Machine-learning estimates, not calculations

cubic Rb₂Se(110) on a cubic BAs(110) substrate
functional: estimated r²SCAN+rVV10
interfacial work of separation: 0.6 J m-2

face-centered cubic Th(111) on a rhombohedral Al₂O₃(0001) substrate
functional: estimated r²SCAN+rVV10
remark: this method failed a lab check: work of separation
interfacial work of separation: 1.8 J m-2

β-Ta₂N(101̄0) on an orthorhombic Rh₂O₃(001) substrate
functional: estimated r²SCAN+rVV10
remark: this method failed a lab check: work of separation
interfacial work of separation: 4.5 J m-2

Al(001) on NaTaO3(001) (orthorhombic perovskite structure)
functional: estimated r²SCAN+rVV10
remark: this method failed a lab check: a work of adhesion's change between two substrates
interfacial work of separation: 1.1 J m-2

B32 LiGa(111) on a trigonal Er₂O₂Se(0001) substrate
functional: estimated r²SCAN+rVV10
remark: this method failed a lab check: work of separation
interfacial work of separation: 0.8 J m-2

body-centered cubic Mo(110) on an orthorhombic ScSi(111) substrate
functional: estimated r²SCAN+rVV10
interfacial work of separation: 4.2 J m-2

CrSi2-type NbGe₂(0001) on a CuAu-type NbIr(101) substrate
functional: estimated r²SCAN+rVV10
interfacial work of separation: 4.2 J m-2

D0a Cu₃Al(021) on a cubic Ge(111) substrate
functional: estimated r²SCAN+rVV10
remark: this method failed a lab check: work of separation
interfacial work of separation: 2.1 J m-2

orthorhombic HfSi₂(001) on a hexagonal Cr₂AlC(0001) substrate
functional: estimated r²SCAN+rVV10
interfacial work of separation: 4.5 J m-2

monoclinic HfTe₃(001) on a B1 LiF(100) substrate
functional: estimated r²SCAN+rVV10
remark: this method failed a lab check: work of separation
interfacial work of separation: 0.2 J m-2

cubic Li₂Se(110) on a cubic MgAl₂O₄(110) substrate
functional: estimated r²SCAN+rVV10
interfacial work of separation: 1.3 J m-2

Pm-3m RuAl(100) on P4/mbm Ta3B2(100)
functional: estimated r²SCAN+rVV10
interfacial work of separation: 6.3 J m-2

orthorhombic IrGe(101) on a tetragonal MoO₂(001) substrate
functional: estimated r²SCAN+rVV10
interfacial work of separation: 1.5 J m-2

fcc Cu(110) on a tetragonal Ni₃P(110) substrate
functional: estimated r²SCAN+rVV10
interfacial work of separation: 2.9 J m-2

body-centered cubic Li(100) on a tetragonal Cr₅B₃(001) substrate
functional: estimated r²SCAN+rVV10
interfacial work of separation: 2.6 J m-2

cubic PtSn₂(111) on a B2 ThTe(110) substrate
functional: estimated r²SCAN+rVV10
interfacial work of separation: 1.6 J m-2

tetragonal AgAlS₂(101) on a cubic CaO(100) substrate
functional: estimated r²SCAN+rVV10
interfacial work of separation: 0.9 J m-2

Zn(0001) on Si-ended V3Si(111) (A15 structure)
functional: estimated r²SCAN+rVV10
remark: this method has passed no lab check, and failed one on pairs that react
interfacial work of separation: 2.5 J m-2

cubic PdCu₃(111) on a cubic BP(110) substrate
functional: estimated r²SCAN+rVV10
remark: this method failed a lab check: work of separation
interfacial work of separation: 2.6 J m-2

hexagonal MgB₂(101̄1) on a β-Ta₂N(0001) substrate
functional: estimated r²SCAN+rVV10
interfacial work of separation: 4.4 J m-2

I-42m Cu2CdSnS4(001) on F-43m CdSe(100)
functional: estimated r²SCAN+rVV10
interfacial work of separation: 0.4 J m-2

cubic Yb(110) on a MgCu2-type ZrW₂(111) substrate
functional: estimated r²SCAN+rVV10
interfacial work of separation: 2.4 J m-2

body-centered cubic Ta(110) on a monoclinic ZnSiO₃(100) substrate
functional: estimated r²SCAN+rVV10
remark: this method failed a lab check: work of separation
interfacial work of separation: 2.1 J m-2

orthorhombic YFeO₃(110) on a rhombohedral RhF₃(011̄2) substrate
functional: estimated r²SCAN+rVV10
interfacial work of separation: 2.1 J m-2

rutile-type IrO₂(100) on a hexagonal AuSn(101̄0) substrate
functional: estimated r²SCAN+rVV10
interfacial work of separation: 1.9 J m-2

orthorhombic PdSi(011) on a cubic RuAl(111) substrate
functional: estimated r²SCAN+rVV10
interfacial work of separation: 5 J m-2

B2 PrCd(110) on a tetragonal CoSn₂(100) substrate
functional: estimated r²SCAN+rVV10
interfacial work of separation: 1.9 J m-2

CaO(110) (rock salt type)–Ga(010) interface
functional: estimated r²SCAN+rVV10
remark: this method failed a lab check: a work of adhesion's change between two substrates
interfacial work of separation: 1.5 J m-2

tetragonal BiOBr(001) on a tetragonal BaTe₂(112) substrate
functional: estimated r²SCAN+rVV10
interfacial work of separation: 0.3 J m-2

delafossite PtCoO₂(112̄0) on an orthorhombic PtSi(101) substrate
functional: estimated r²SCAN+rVV10
interfacial work of separation: 2.3 J m-2

cubic Si(100) on a tetragonal BaWO₄(001) substrate
functional: estimated r²SCAN+rVV10
interfacial work of separation: 0.8 J m-2

P21/c Sr2B2O5(101) on R-3c RhF3(01-12)
functional: estimated r²SCAN+rVV10
interfacial work of separation: 0.9 J m-2